compound & space group & functional & remark & result \\
\hline
Al2 Zn1 Zr1 & P4/mmm & ML-r²SCAN & - & interband ε_2 at 3 eV 18 \\
Mn3Te & Cm & ML-r²SCAN & - & electronic density of states at the Fermi level N(E_F) 0.52 per eV per atom \\
Ba3 C3 F2 O9 Tl2 & P6_3/mmc & ML-r²SCAN+rVV10 shifted to the HSE06 gap & - & refractive index for 589 nm light polarised normal to the c axis 1.9 \\
TiCu2Al/4H-SiC (0001) Schottky contact & - & ML-r²SCAN with HSE06 band edges & this method failed a lab check & Schottky barrier Φ_p 2.0 eV \\
Zn2InO & Cmcm & ML-r²SCAN+rVV10 & - & hyperbolic window width 0.97 eV \\
YIn2S4 & R-3m & ML-r²SCAN+rVV10 & - & elastic modulus 23 GPa \\
Al6 Co5 O24 Pt2 Si3 & P1 & ML-r²SCAN+U shifted to the HSE06 gap & - & refractive index n (λ = 589 nm) 1.9 \\
Co1 Pd3 & I4/mmm & ML-r²SCAN & - & CIELAB lightness L* 86 \\
Ca2 K2 O5 Zr1 & P2_1/c & ML-r²SCAN & - & vibrational Helmholtz free energy at 100 K 50 meV/atom \\
In3 Ni2(110) & Imma & ML-r²SCAN & - & directionally averaged tensile surface stress 1.5 N/m \\
Se6 Te1 Tl6 & R-3 & ML-r²SCAN & - & electron eff. mass (ab plane) 0.5 m_e \\
Al2 Hg1 Sb4 Si1 & P1 & ML-r²SCAN & - & predicted smallest valence-to-conduction band separation at the same k-point 0.9 eV \\